crystal  symmetry  system  functional  result
Sc7B8O3  P-3m1  (10-13) surface  ML-RPBE  RPBE-calculated chlorine adsorption energy ΔE_Cl* -2.7 eV
Rh2PdB2  Cc  (13-1) surface  ML-RPBE  CO adsorption energy using the revised PBE functional of Hammer, Hansen and Nørskov -1.5 eV